Predictions of a model fitted to DFT for materials that may not exist:

Compound & Space group & System & Method & Remark & Result \\
\hline
a-Co63Fe23B14 & - & - & ML-r²SCAN & a learned potential made the glass & volumetric mass density 8.2 g/cm^3 \\
CaZrNiPt & Pca21 & - & ML-r²SCAN & - & bulk modulus K 91 GPa \\
CsTbZnSe3 & Cmcm & - & ML-r²SCAN & - & optical dielectric constant 5.0 \\
LaAl0.75Sc0.25O3/Ba0.5Sr0.5TiO3 heterostructure, pseudomorphic on Ba0.5Sr0.5TiO3(001) & - & - & an ML model of a dielectric-dependent hybrid + spin-orbit coupling & this method failed a lab check & barrier height for electrons going from LaAl0.75Sc0.25O3 to Ba0.5Sr0.5TiO3 -2.5 eV \\
LaMg2NbN4 & Pmn21 & Sc_{La} & ML-r²SCAN with HSE06 band edges & further charges may be stable & E(+/0) - E_VBM 0.1 eV \\
YPt3(101) slab & I4/mmm & - & an ML model of the study of adsorption in HSE06+D4 (starting from r²SCAN's structures) & - & energy of adsorption of COOH from the D4-corrected HSE06 hybrid functional -2.1 eV \\
GaN/Mg0.1875Zn0.8125O on Al0.6875Ga0.3125N(0001) & - & - & ML-HSE06 + spin-orbit coupling & this method failed a lab check & barrier height for holes going from GaN to Mg0.1875Zn0.8125O 0.1 eV \\
non-crystalline Al2O3-Ta2O5-Nb2O5-HfO2 (molar ratio 24.6:20.5:18.9:36.1) & - & - & ML-r²SCAN with HSE06's shift & a learned potential made the glass; this method failed a lab check & estimated Tauc gap 4.5 eV \\
SnBC & P-6m2 & - & ML-r²SCAN & - & plasma energy 5.8 eV \\
Al(001) on K-terminated KMgF3(001) & - & - & ML-r²SCAN+rVV10 with HSE06 band edges & - & barrier height Φ_Bn 4.4 eV \\
AlP/In0.375Al0.625As heterostructure, pseudomorphic on InP(110) & - & - & ML-HSE06 + spin-orbit coupling & this method failed a lab check & barrier height for electrons going from AlP to In0.375Al0.625As 0.4 eV \\
Fe2RhB & I-4 & - & ML-PBEsol & - & bulk modulus K 236 GPa \\
MgMoO4·H2O(11-1) slab & P-1 & - & ML-r²SCAN & - & ionization potential (IP) 7.6 eV \\
erbium tribromide & R-3 & 300 K & ML-r²SCAN+U+rVV10 & - & monoisotopic lattice thermal conductivity 0.9 W/m·K \\
NaTa3N4 & P-3m1 & - & ML-r²SCAN & - & bulk modulus K 210 GPa \\
ZrLu3 & P42/mnm & (001) surface & ML-r²SCAN & - & E_vac − E_F 3.3 eV \\
Hf3Sc3BiPC3 & P4mm & - & ML-r²SCAN & - & enthalpy of formation -1.0 eV/atom \\
Y2BiTe4Se2I3 & P1 & - & ML-r²SCAN & - & estimated E_g 0.9 eV \\
tetragonal dibarium magnesium disilicate & - & Li_{Mg} & ML-HSE06 & further charges may be stable & E(0/−) - E_VBM 1.0 eV \\
CaMn(SO4)2 & C2/m & - & ML-HSE06 & - & estimated E_g 6.2 eV \\
non-crystalline Se71Ge18As11 & - & - & ML-r²SCAN+rVV10 & a learned potential made the glass & elastic modulus (E) 13 GPa \\
MnVF6 & Fm-3m & - & ML-r²SCAN+U & - & shear modulus G 31 GPa \\
BaIr2Al3 & Cmcm & - & ML-r²SCAN & - & bulk modulus K 108 GPa \\
Ge/GaAs0.5625Sb0.4375 heterostructure, pseudomorphic on ZnS0.4Te0.6(110) & - & - & ML-HSE06 + spin-orbit coupling & this method failed a lab check & barrier height for electrons going from Ge to GaAs0.5625Sb0.4375 0.4 eV \\